Estimated by a model fitted to DFT

alpha-CaF2, Mn on Ca's site next to W on Ca's site
functional: surrogate HSE06
binding energy of the complex formed via Mn_Ca(0) + W_Ca(+1) → Mn_Ca–W_Ca(+1): 0.58 eV

baddeleyite-type HfO2, Ni on Hf's site next to Ta on Hf's site
functional: ML-predicted HSE06
binding energy associated with Ni_Hf(-1) + Ta_Hf(+1) → Ni_Hf–Ta_Hf(0): 0.36 eV

bixbyite In2O3 (Ia-3), Al substituting for In and the C_In substitutional defect side by side
functional: surrogate HSE06
fixed-charge binding energy (q = +3): 0.47 eV

hexagonal La2O3, single Se atom replacing O adjacent to Hf substituting for La
functional: ML-predicted HSE06
binding energy associated with Hf_La(+1) + Se_O(+2) → Hf_La–Se_O(+3): 0.52 eV

wurtzite ZnO, interstitial Cu atom adjacent to one Cl atom in place of a host O atom
functional: estimated HSE06
neutral complex dissociation energy: -0.44 eV

Si2N2O (Cmc21), Li substituting for Si adjacent to a single Na atom replacing Si
functional: ML-predicted HSE06
energy gain upon Li_Si(-1) + Na_Si(0) → Li_Si–Na_Si(-1): 2.53 eV

BN (F-43m), one La atom in place of a host B atom and the O-on-N substitution on neighbouring sites
functional: ML-HSE06
binding energy for La_B(0) + O_N(-1) → La_B–O_N(-1): 2.62 eV

beta-Si3N4, Ge substituting for Si paired with Te substituting for N
functional: ML-predicted HSE06
binding energy (positive if they attract) (between neutral defects): 1.08 eV

C (Fd-3m), Mg substituting for C adjacent to Sr on the C sublattice
functional: ML-HSE06
association energy for Mg_C(-1) + Sr_C(0) → Mg_C–Sr_C(-1): 7.17 eV

CuAu-I ordered InGaAs2, Si-on-As substitution adjacent to substitutional Li on the In site, an ordered alloy
functional: ML-HSE06
binding energy with pair and constituents neutral: 0.6 eV

zinc-blende GaAs, Hf atom occupying a Ga site paired with a F interstitial
functional: ML-estimated HSE06
stabilization energy of the pair in Hf_Ga(+1) + F_i(-1) → Hf_Ga–F_i(0): 0.68 eV

rutile GeO2, Al on Ge's site next to Ta on Ge's site
functional: ML-HSE06
stabilization energy of the pair in Al_Ge(-1) + Ta_Ge(+1) → Al_Ge–Ta_Ge(0): 0.49 eV